Surrogate-model predictions

| Compound | Theory | Remark | Interfacial work of separation [J/m2] |
|---|---|---|---|
| fluorite-type PtIn2(111)/cubic Cu3Au(111) stack | surrogate r²SCAN+rVV10 | - | 2.03 |
| cubic Nb3Sn(111)/cubic YH2(111) stack | surrogate r²SCAN+rVV10 | - | 2.13 |
| Pd-terminated PdCoO2(0001) with a Rh(001) overlayer | surrogate r²SCAN+rVV10 | this method has passed no lab check, and failed one on pairs that react | 4.71 |
| fcc Au(111)/cubic Ir(111) stack | surrogate r²SCAN+rVV10 | - | 3.05 |
| Pm-3m ScRh3(100) on I4/mmm Mn2Au(001) | surrogate r²SCAN+rVV10 | - | 4.2 |
| rhombohedral CaCN2(01-12)/rhombohedral CuGaO2(01-12) stack | surrogate r²SCAN+rVV10 | - | 0.76 |
| Cmcm LaRh(111) on I4/mmm TiH2(112) | surrogate r²SCAN+rVV10 | - | 2.21 |
| monoclinic TaAs2(20-1)/monoclinic Nb2Se(001) stack | surrogate r²SCAN+rVV10 | - | 1.75 |
| hexagonal Sc5Ge3(0001)/trigonal La2O3(0001) stack | surrogate r²SCAN+rVV10 | this method failed a lab check: work of separation | 1.54 |
| Cmc21 Rb2Se3(110) on Pmn21 Cu3PSe4(010) | surrogate r²SCAN+rVV10 | - | 0.44 |
| orthorhombic Cu3Ge(001)/kagome CoSn(10-10) stack | surrogate r²SCAN+rVV10 | - | 3.04 |
| γ′-Cu3Al(001)/tetragonal Ga2Te5(100) stack | surrogate r²SCAN+rVV10 | this method failed a lab check: work of separation | 0.95 |
| trigonal Ni2In3(10-10)/cubic TbHg(100) stack | surrogate r²SCAN+rVV10 | - | 2.92 |
| tetragonal InGaAs2(112) [zincblende (110)]/orthorhombic TlI(010) stack | surrogate r²SCAN+rVV10 | - | 0.3 |
| Fm-3m RbF(100) on Pna21 ZnCl2(010) | surrogate r²SCAN+rVV10 | - | 0.44 |
| tetragonal NbAs(103)/fcc Pt(100) stack | surrogate r²SCAN+rVV10 | - | 3.55 |